Estimated by a model fitted to DFT

estimated r2SCAN+rVV10 run on Ta(100)/Cu2ZnSiTe4(001) junction (remark: this method failed a lab check: work of separation) finished: work of separation = 2.17 J/m²
estimated r2SCAN+rVV10 run on Os(10-11)/SnNb2O6(100) junction (remark: this method failed a lab check: work of separation) finished: work of separation = 1.51 J/m²
estimated r2SCAN+rVV10 run on Ni3S2(10-11)/Ni3Se2(01-12) junction finished: work of separation = 0.9 J/m²
estimated r2SCAN+rVV10 run on VRh3(111)/LaZn5(0001) junction finished: work of separation = 4.09 J/m²